Surrogate-model predictions (not calculations):

Task: estimate the ML-DFT-r2SCAN result for a (0001)-oriented surface of RaF2 in P63/mmc, No. 194.
Answer: ionization potential 7.17 eV

Q: What does an ML model of an optimally tuned hybrid with spin-orbit coupling give for SmDyO4 in I-4m2, No. 119 (remark: 4f levels left out)?
A: The predicted band-gap energy is 6.39 eV.

Q: What does ML-r²SCAN+rVV10 with HSE06 band edges give for Sb(0001) on LaOCl(001) (matlockite structure)?
A: The n-SBH is 2.00 eV.

Q: What does ML-r²SCAN with HSE06 band edges give for LaRh3 on O-terminated diamond(001) (remark: this method failed a lab check)?
A: The n-SBH is 3.81 eV.

Task: estimate the ML-DFT-r2SCAN result for the Se–Sc antisite pair in CaSc6Se8 in Fm-3m, No. 225 (charge: 0).
Answer: swap energy ΔE_swap for two nearby atoms 6.86 eV

Q: What does ML-r²SCAN+rVV10 with HSE06 band edges give for Rh(001) on CeO2(110) (fluorite structure)?
A: The n-SBH is 0.97 eV.

Q: What does ML-DFT-r2SCAN give for a (100)-oriented surface of Sc2VO4(TaO4) in I-4m2, No. 119 (from the bulk band edges)?
A: The ionization potential is 7.96 eV.

Task: estimate the ML model of the study of adsorption in HSE06+D4 (starting from r²SCAN's structures) result for a (010)-oriented surface of Ba15At7N18 in Cm, No. 8.
Answer: chlorine adsorption energy E_ads at the HSE06-D4 level -2.19 eV

Q: What does ML-DD-RSH-CAM give for S on the Li site in Li2Cu4S3 in C2/m, No. 12 (remark: further charges may be stable)?
A: The E(+/0) - E_VBM is 0.26 eV.

Task: estimate the ML-r²SCAN with HSE06 band edges result for Zr on the S site in CuAlZrS4 in Imma, No. 74 (growth conditions giving the lowest defect formation energy) (remark: further charges may be stable).
Answer: formation energy with the Fermi level at midgap 1.75 eV

Task: estimate the ML-HSE06 + spin-orbit coupling result for the GaP0.1875As0.8125–In0.25Al0.5Ga0.25P heterointerface, (001) orientation, at the in-plane lattice constant of GaAs0.8125P0.1875 (remark: this method failed a lab check).
Answer: conduction band offset of the second layer with respect to the first layer -0.12 eV

Task: estimate the ML-DFT-r2SCAN result for Sr(ClO4)2 in P-3, No. 147.
Answer: shear modulus 13.9 GPa

Task: estimate the ML-r²SCAN and HSE06 result for Nd3MnGaO7 in P3m1.
Answer: high-frequency dielectric constant 3.98

Task: estimate the ML-DFT-r2SCAN result for the Sc–Cu antisite pair in SrCuScS3 in C2/m, No. 12 (charge: 0).
Answer: swap energy ΔE_swap for two nearby atoms 1.96 eV

Q: What does ML-DFT-HSE06 give for Ba12Ir7RhCl8O20 in P21, No. 4?
A: The predicted band-gap energy is 2.24 eV.

Task: estimate the ML-DFT-r2SCAN result for MgO4 in Pnma, No. 62.
Answer: ε(0) 6.54

Q: What does ML-DFT-r2SCAN give for Tm2Bi4ClO8F in R-3, No. 148 (remark: without LO-TO splitting)?
A: The maximum zone-center phonon frequency (no LO-TO splitting) is 626 cm-1.

Q: What does ML-DFT-r2SCAN give for S as a dilute alloying solute in Zr in P63/mmc, No. 194?
A: The impurity solution energy relative to its pure element is -1.31 eV.

Q: What does an ML model of a dielectric-dependent hybrid + spin-orbit coupling give for the SrSnO3–BaGe0.5Sn0.5O3 heterointerface, (001) orientation, at the in-plane lattice constant of CaZr0.75Ti0.25O3 (remark: this method failed a lab check)?
A: The conduction band offset of the second layer with respect to the first layer is -1.97 eV.

Task: estimate the ML-DFT-HSE06 result for Ca2Tm2O7 in Imma.
Answer: high-frequency dielectric constant 3.41

Task: estimate the ML-DFT-HSE06 result for FrCoAlF6 in Imma.
Answer: high-frequency dielectric constant 2.18

Q: What does ML-r²SCAN+rVV10 give for Al0.62La0.27Ca0.11O1.45 glass (remark: a learned potential made the glass)?
A: The formation energy relative to the pure elements is -3.40 eV per atom.

Q: What does ML-r²SCAN+rVV10 with HSE06 band edges give for Zr5Si3 (10-10)/Ag3PS4 (010) (remark: this method failed a lab check)?
A: The n-SBH is 1.27 eV.

Task: estimate the ML model of a dielectric-dependent hybrid + spin-orbit coupling result for the Ca0.5Sr0.5SnO3–LaY0.25Al0.75O3 heterointerface, (001) orientation, at the in-plane lattice constant of SrZrO3 (remark: this method failed a lab check).
Answer: valence band offset of the first layer with respect to the second layer -0.67 eV

Q: What does ML-r²SCAN+rVV10 give for Hf0.07Sb0.3Se0.63 glass (remark: a learned potential made the glass)?
A: The density is 5.42 g/cm^3.

Q: What does ML-r²SCAN+rVV10 give for YScBi2S6 in Cc?
A: The enthalpy of formation is -1.35 eV per atom.

Q: What does ML-DFT-r2SCAN give for a neutral Au vacancy in Au6InO8 in P-4b2 (Au-rich)?
A: The formation energy E_f is 0.59 eV.

Q: What does ML-DFT-r2SCAN give for Ag6AuBi in P-6m2?
A: The enthalpy of formation is 0.05 eV per atom.

Q: What does ML-r²SCAN+rVV10 with HSE06 band edges give for the ferroelectric orthorhombic ZrO2 (100)/Bi2GeTe4 (0001) heterointerface?
A: The valence band offset of the film with respect to the substrate is -2.96 eV.

Task: estimate the ML model of a learned potential result for Al0.74Ge0.26O1.63 glass.
Answer: density 3.24 g/cm^3

Q: What does ML-r²SCAN+rVV10 give for the (111) surface of In9Sb3As8S15 in Fm-3m (from the bulk band edges)?
A: The ionization potential is 5.43 eV.

Task: estimate the ML-r²SCAN+rVV10 result for RbTmBr4 in C2/c (remark: 4f levels left out).
Answer: predicted band-gap energy 4.59 eV